Estimated by a model fitted to DFT

1. B3 AlSb(110)/rhombohedral Ca2AsI(10-14): ML-estimated r2SCAN+rVV10 work of separation per unit area 0.6 J/m²
2. MgCu2-type YPt2(111)/orthorhombic LaGaO3(110): ML-estimated r2SCAN+rVV10 (remark: this method failed a lab check: work of separation) work of separation per unit area 2.09 J/m²
3. tetragonal CoSn2(101)/hexagonal PtSn(10-10): ML-estimated r2SCAN+rVV10 work of separation per unit area 1.53 J/m²
4. Fddd TiGe2(010) on P63/mcm Sc5Ge3(0001): ML-estimated r2SCAN+rVV10 work of separation per unit area 2.49 J/m²
5. I4/mmm TiAl3(001) on Fm-3m Cu(111): ML-estimated r2SCAN+rVV10 work of separation per unit area 3.45 J/m²
6. tetragonal NbTe4(100)/cubic NaCl(110): ML-estimated r2SCAN+rVV10 (remark: this method failed a lab check: work of separation) work of separation per unit area 0.21 J/m²
7. hexagonal FeSn(0001)/face-centered cubic Rh(111): ML-estimated r2SCAN+rVV10 work of separation per unit area 4.97 J/m²
8. tetragonal Sr2Nb5O9(001)/orthorhombic YSi(001): ML-estimated r2SCAN+rVV10 work of separation per unit area 1.46 J/m²
9. hexagonal MgB2(10-11)/orthorhombic Hf3AlN(021): ML-estimated r2SCAN+rVV10 work of separation per unit area 3.66 J/m²
10. face-centered cubic Au(100)/orthorhombic Bi2SiO5(100): ML-estimated r2SCAN+rVV10 (remark: this method failed a lab check: work of separation) work of separation per unit area 0.95 J/m²
11. I4/mmm Pt2Si(101) on P63/mmc Cd(0001): ML-estimated r2SCAN+rVV10 work of separation per unit area 2.08 J/m²
12. orthorhombic perovskite LaCrO3(001)/cubic CuCl(110): ML-estimated r2SCAN+rVV10 work of separation per unit area 0.73 J/m²
13. cubic TmAu(110)/α-GaF3(10-14): ML-estimated r2SCAN+rVV10 (remark: this method failed a lab check: work of separation) work of separation per unit area 2.38 J/m²
14. orthorhombic FeB(210)/trigonal Pr2O2S(01-11): ML-estimated r2SCAN+rVV10 (remark: this method failed a lab check: work of separation) work of separation per unit area 1.28 J/m²
15. hexagonal MoP(10-10)/cubic C(110): ML-estimated r2SCAN+rVV10 (remark: this method failed a lab check: work of separation) work of separation per unit area 2.95 J/m²
16. P-3m1 SrMg2As2(0001) on P-6m2 GaSe(0001): ML-estimated r2SCAN+rVV10 work of separation per unit area 0.34 J/m²
17. Pm-3m KMnF3(100) on Cmcm SnSe(010): ML-estimated r2SCAN+rVV10 work of separation per unit area 0.67 J/m²
18. tetragonal CuMnAs(001)/orthorhombic PtGeSe(010): ML-estimated r2SCAN+rVV10 (remark: this method failed a lab check: work of separation) work of separation per unit area 1.89 J/m²
19. Fd-3m LuIr2(110) on Pm-3m BaSnO3(110): ML-estimated r2SCAN+rVV10 (remark: this method failed a lab check: work of separation) work of separation per unit area 2.95 J/m²
20. orthorhombic perovskite KNbO3(100)/cubic Si(110): ML-estimated r2SCAN+rVV10 work of separation per unit area 0.9 J/m²
21. cubic V3Si(100)/tetragonal CaO2(001): ML-estimated r2SCAN+rVV10 (remark: this method failed a lab check: work of separation) work of separation per unit area 7.96 J/m²
22. orthorhombic CoGe2(110)/cubic RbAu(110): ML-estimated r2SCAN+rVV10 (remark: this method failed a lab check: work of separation) work of separation per unit area 1.12 J/m²
23. cubic SrPd2(111)/tetragonal AgYTe2(100): ML-estimated r2SCAN+rVV10 (remark: this method failed a lab check: work of separation) work of separation per unit area 1.32 J/m²
24. orthorhombic Pd3Te2(010)/L12 ScRh3(111): ML-estimated r2SCAN+rVV10 work of separation per unit area 2.77 J/m²